Estimates, from a fitted model

# ML-estimated heat of formation [eV/atom]
Gd2GaW is -0.29
Cs5RbNdSn3Cl15 is -1.93
Nd0.8Gd0.2CuO2.968 is -2.33
YbHO is -2.17
C2/c AgCSV is -0.32
LuScO3 (lutetium scandium oxide) is -3.91
Te3F4 is -1.52
CaCr2S4 is -1.31
Pbca LiKTeH2O5 is -1.54
Ta3.7Sb0.3 is -0.09
Ag3PS3 is -0.23
ScI3 is -1.40
HNiO2 is -1.09
CaAl3 is -0.28
Nd5Ga4 is -0.63
SO (sulphur monoxide) is -0.85